Calculated results with some random noise added

approximate DFT-HSE06 run on m-HfO2, defect pair of Nb replacing Hf and N replacing O finished: (2-/-) level relative to the valence band maximum = 5.26 eV
approximate DFT-HSE06 run on rhombohedral AlLaO3, defect pair of Sr replacing La and Sr replacing La finished: (2-/0) level relative to the valence band maximum = 0.47 eV
approximate DFT-HSE06 run on 4H-CSi (P6_3mc, hexagonal), defect pair of interstitial C and S replacing C (remark: S_C–C_i(0) has rearranged away from the named sites) finished: (0/+) level relative to the valence band maximum = 1.21 eV
approximate DFT-HSE06 run on beta-N4Si3 (P6_3/m, hexagonal), defect pair of Ti replacing Si and C replacing N finished: (0/+) level relative to the valence band maximum = 1.11 eV
approximate DFT-HSE06 run on hexagonal La2O3, defect pair of interstitial O and Ge replacing La finished: (-/+) level relative to the valence band maximum = 1.78 eV
approximate DFT-HSE06 run on alpha-Al2O3 (R-3c, rhombohedral), defect pair of Si replacing Al and N replacing O finished: (0/+) level relative to the valence band maximum = 2.1 eV
approximate DFT-HSE06 run on 2H-Se2W (P6_3/mmc, hexagonal), defect pair of P replacing Se and Mo replacing W finished: (-/0) level relative to the valence band maximum = -0.12 eV
approximate DFT-HSE06 run on wurtzite GaN (P6_3mc, hexagonal), defect pair of interstitial F and Be replacing Ga (remark: Be_Ga–F_i can rearrange into a lower defect) finished: (2-/-) level relative to the valence band maximum = 2.38 eV
approximate DFT-HSE06 run on monoclinic ZrO2 (P21/c), Hf on Zr's site next to La on Zr's site finished: (-/0) level relative to the valence band maximum = 0.22 eV
approximate DFT-HSE06 run on β-Ga2O3, N replacing O finished: (2+/4+) level relative to the valence band maximum = 0.7 eV